Estimates, from a fitted model

# ML-estimated formation enthalpy [eV atom⁻¹]; ML-estimated volume per atom [Å³ per atom]
Sm5U2 is 0.03, 30.5
SnU is -0.32, 26.6
Se₄SiU is -1.03, 26.0
F₁₈Na₄U₂Y₃ is -3.91, 13.53
Ag₂Te₄U is -0.53, 28.3
AgSe₃U is -0.96, 23.7
U0.79Np0.21O2 [Fm-3m] is -3.73, 13.53
PuS₁.₉₆Se₀.₀₄ is -1.86, 21.0
Na₄NpSe₅ is -1.30, 25.8
Ga₃In₉Sb₁₄U is -0.19, 31.8
USn2O6 is -2.59, 12.99
CuUO4 is -2.48, 12.98
tetragonal Cl₄Pu [P4/mbm, no. 127] is -2.02, 27.6
Hf0.782Th0.138Se is -1.39, 20.9
AmBr₃ is -2.00, 29.6
CaUO4 is -3.44, 13.30